Estimates, from a fitted model

Columns: ML-estimated heat of formation [eV/atom]; ML-estimated volume per atom [Å³]; ML-estimated Debye temperature θ_D [K]; ML-estimated rigidity [GPa]
Rh₃Cr is -0.12 13.50 480 135
SGe₂O₆ is -1.6 13.67 320 18.5
TiH2SeO5 is -1.7 11.29 380 24.9
ReCs₂Br₆ is -1.3 34.3 110 6.5
YLu₃LiCs₂Cl₁₅ is -2.5 28.9 180 9.9
cupric iodide is -0.23 32.1 130 8.8
Mn2CrSb3S8 is -0.62 21.3 240 21.2
Ca3TeO6 is -2.7 12.93 520 67
germanium carbide is 0.12 11.92 740 164
W₂Tm₂O₇ is -2.9 12.15 400 80
Cr₆As₂Pd₇ is -0.30 14.60 280 47.3
RuRb₂F₆ is -2.6 16.58 220 12.4
AgSb₂Ru₄Au₃ is 0.02 16.89 240 54
YbIO is -2.8 23.3 190 23.5
lutetium(III) bromide is -2.1 33.2 140 9.2
Eu₂O₆W is -3.1 13.00 370 64
O5Mo is -1.2 15.36 230 11.2
Cs6ZnSn2Cl12 is -1.9 34.8 140 6.6
Zn₆K₄Si₇O₂₂ is -2.7 13.83 410 30.8
monoclinic CuH₂As₂O₇ (C2/c) is -1.3 11.33 360 24.9
MnCs₄Br₆ is -1.9 39.9 130 6.9
LaCoS0.8976O2.0944 (R-3c) is -2.4 14.60 340 49.0
KIN₂Cl₂ is -0.59 26.8 140 5.2
orthorhombic hafnium pyroarsenate (Pna2₁) is -2.2 14.77 390 43.4
rubidium tellurate is -1.6 19.49 220 14.5
Mn₃Fe is -0.05 12.17 430 73
NdKO₂ is -2.9 17.65 370 45.1
CuMgH3N2 is -0.36 10.14 440 27.4
ZnSe0.17O0.83 is -1.6 13.53 380 39.5
silver chloroplatinate is -0.63 22.9 150 8.2
cubic Co₃Al (Fm3̄m) is -0.25 11.66 430 67
InErO₃ is -2.9 13.82 410 65